compound & space group & system & theory & remark & result \\
\hline
β-Al$_{1.5}$Ga$_{0.5}$O$_3$/β-AlGaO$_3$ heterojunction grown on β-Ga$_2$O$_3$($\bar{2}$01) & - & - & an ML model of a dielectric-dependent hybrid+SOC & this method failed a lab check & VBO (β-Al$_{1.5}$Ga$_{0.5}$O$_3$ − β-AlGaO$_3$) -0.18 eV \\
Ca$_6$CoN$_7$P$_2$ & P2$_1$2$_1$2, orthorhombic & - & ML-r2SCAN meta-GGA & - & average electron effective mass 1.96 m0 \\
CaCuSbSe3 & P21/m & (001) surface & ML-r2SCAN+rVV10 & - & IP 4.92 eV \\
BCd$_2$O$_5$Tl & Pbam, orthorhombic & (111) face & ML-r2SCAN meta-GGA & - & surface energy 0.81 J m-2 \\
Ho2Mo2Fe2Pt2BC & C2/m & - & ML-r2SCAN meta-GGA & - & ΔH$_f$ -0.50 eV per atom \\
Ag$_3$AlGa$_2$S$_6$ & I$\bar{4}$, tetragonal & - & ML-r2SCAN meta-GGA & - & electronic dielectric constant 5.94 \\
Eu$_5$S$_{12}$Zr$_3$ & P$\bar{6}$2m, hexagonal & neutral S vacancy, sulfur-rich environment & ML-r2SCAN meta-GGA & - & energy of formation 1.65 eV \\
In$_{0.625}$Al$_{0.375}$As$_{0.6875}$Sb$_{0.3125}$/In$_{0.4375}$Al$_{0.5625}$As heterojunction grown on InP(001) & - & - & ML-HSE06+SOC & this method failed a lab check & VBO (In$_{0.625}$Al$_{0.375}$As$_{0.6875}$Sb$_{0.3125}$ − In$_{0.4375}$Al$_{0.5625}$As) 0.59 eV \\
amorphous Se78Al12Ti10 oxynitride with 32% N & - & - & an ML model of a learned potential & - & density (d) 3.80 g/cm³ \\
Li$_6$O$_6$OsRb & Cm, monoclinic & (110) face, from the bulk band edges & ML-r2SCAN meta-GGA & - & IP 2.72 eV \\
melt-quenched amorphous Se-As-Ge (28 at.% As and 21 at.% Ge, balance Se) & - & - & ML-r2SCAN meta-GGA & a learned potential made the glass & ε$_s$ 10.7 \\
Cu$_2$F$_8$MgZn & P4/nnc, tetragonal & (100) face, from the bulk band edges & ML-r2SCAN meta-GGA & - & IP 8.24 eV \\
Au$_9$Po$_{14}$Ta$_3$Th & Pmn2$_1$, orthorhombic & - & ML-r2SCAN+rVV10 & - & estimated energy band gap 0.00 eV \\
melt-quenched amorphous Ge-Sb-Hf (29 at.% Sb and 16 at.% Hf, balance Ge) & - & - & ML-r2SCAN+rVV10 & a learned potential made the glass & modulus of elasticity in tension 65 GPa \\
Cd$_7$P$_{10}$ & Fdd2, orthorhombic & P$_{i}$ diffusion, ion charge: 3, path: the easiest & ML-r2SCAN on a learned potential's paths & - & diffusion energy barrier 0.84 eV \\
Au$_4$Sb$_2$ScSn & Pn$\bar{3}$, cubic & Au–Sc antisite pair, charge: 0 & ML-r2SCAN meta-GGA & - & energy required to interchange two atoms on nearby lattice sites 1.16 eV \\
Ba$_2$GeZn & P6$_3$/mmc, hexagonal & - & ML-r2SCAN+rVV10 & - & G 11.3 GPa \\
Cd$_3$Pd in contact with a-ZrO$_2$ & - & - & ML-r2SCAN meta-GGA & a learned potential made the glass; this method failed a lab check & eWF 3.94 eV \\
O$_5$PuSc & C2/c, monoclinic & - & ML-r2SCAN+U & without LO-TO splitting & highest phonon wavenumber at q = 0 (without LO–TO splitting) 827 cm⁻¹ \\
In$_3$Se$_8$TiY$_3$ & R$\bar{3}$m, rhombohedral & - & ML-r2SCAN+rVV10 & - & G 24.6 GPa \\
In$_5$Sb$_3$SiTe & C222$_1$, orthorhombic & temperature: 300 & ML-r2SCAN+rVV10 & - & Tr(κ$_L$)/3 of the isotopically pure material at 300 K (BTE, r2SCAN functional) 5.1 W/mK \\
Ag (001) on top of MgTiO$_3$ (0001) & - & - & ML-r2SCAN+rVV10 with HSE06 band edges & - & electron Schottky barrier 2.10 eV \\
Cu$_3$Te & I$\bar{4}$, tetragonal & neutral Cu vacancy, copper-rich environment & ML-r2SCAN meta-GGA & - & energy of formation -0.41 eV \\
BaZr$_{0.25}$Ge$_{0.75}$O$_3$/LaScO$_3$ heterojunction grown on PrScO$_3$(001) & - & - & an ML model of a dielectric-dependent hybrid+SOC & this method failed a lab check & VBO (BaZr$_{0.25}$Ge$_{0.75}$O$_3$ − LaScO$_3$) -0.04 eV \\
melt-quenched amorphous hafnium aluminum boron oxide (Hf$_{0.56}$Al$_{0.32}$B$_{0.12}$O$_{1.78}$) & - & - & ML-r2SCAN+rVV10 & a learned potential made the glass & modulus of elasticity in tension 144 GPa \\
I$_2$O$_3$TeZn$_2$ & Pccn, orthorhombic & Zn vacancy diffusion, ion charge: 2, path: the easiest & ML-r2SCAN+rVV10 on a learned potential's paths & - & diffusion energy barrier 0.69 eV \\
Ba$_5$MoO$_{12}$P$_3$ & Pna2$_1$, orthorhombic & - & ML-r2SCAN meta-GGA & - & hole effective mass m$_h$* 18.3 m0 \\
YRhSi & I41md & - & ML-r2SCAN meta-GGA & - & estimated energy band gap 0.00 eV \\
Ag9V4Se & P63/mmc & Se migration by the vacancy mechanism, path: the easiest & ML-r2SCAN on a learned potential's paths & - & diffusion energy barrier 2.09 eV \\
KNa(OH)2 & I4/mcm & (211) surface & ML-RPBE & - & E$_{ads}$(H) from RPBE 0.68 eV \\
K2Ba2GaGe2 & Pm & - & ML-DFT (PBEsol) & - & incompressibility 14.6 GPa \\
AlO$_9$V$_3$ & C2/c, monoclinic & Rh incorporated on the vanadium sublattice & ML-HSE06 hybrid DFT & further charges may be stable & (0/−) acceptor level above the valence band 2.33 eV \\